{"compound": "Al2Bi2Ag2Se3Cl8", "space_group": "No. 15", "method": "ML-r2SCAN+rVV10", "isochoric specific heat capacity (298 K) [kJ/(kg K)]": 0.325}
{"compound": "Ti2VCsS7", "space_group": "No. 5", "method": "ML-r²SCAN", "isochoric specific heat capacity (298 K) [kJ/(kg K)]": 0.483}
{"compound": "Ti2La4As2S21O42", "space_group": "No. 2", "method": "ML-r²SCAN", "isochoric specific heat capacity (298 K) [kJ/(kg K)]": 0.590}
{"compound": "ScBa8Sb3N9", "space_group": "No. 11", "method": "ML-r²SCAN", "isochoric specific heat capacity (298 K) [kJ/(kg K)]": 0.280}